Neural-network predictions for known or invented materials (not calculations)

crystal & space group & functional & result \\
\hline
LaTaSi$_3$ & P6$_3$/mmc & ML-r²SCAN, quasi-harmonic to first order & mean linear thermal expansion at 300 K by r2SCAN 8.2 10⁻⁶/K \\
Mg$_2$Cd$_2$Cu$_4$Ge$_3$Te$_4$Se$_8$ & P1 & ML-r²SCAN & mean linear thermal expansion at 300 K 8.8 ppm/K \\
praseodymium nitride & Fm$\bar{3}$m & ML-r²SCAN, quasi-harmonic to first order & mean linear thermal expansion at 300 K by r2SCAN 10.9 10⁻⁶/K \\
CaMg$_2$W$_3$C$_6$ & R3m & ML-r²SCAN, quasi-harmonic to first order & mean linear thermal expansion at 300 K by r2SCAN 7.0 10⁻⁶/K \\
CrW & Fd$\bar{3}$m & ML-r²SCAN & mean linear thermal expansion at 300 K 5.4 ppm/K \\
GaPt & Cmmm & ML-r²SCAN, quasi-harmonic to first order & mean linear thermal expansion at 300 K by r2SCAN 11.7 10⁻⁶/K \\
Sr$_4$Zn$_6$Co$_3$Sb$_3$O$_{22}$ & Pbcm & ML-r²SCAN, quasi-harmonic to first order & mean linear thermal expansion at 300 K by r2SCAN 8.1 10⁻⁶/K \\
AgZr$_2$ & P3$_1$ & ML-r²SCAN & mean linear thermal expansion at 300 K 9.5 ppm/K \\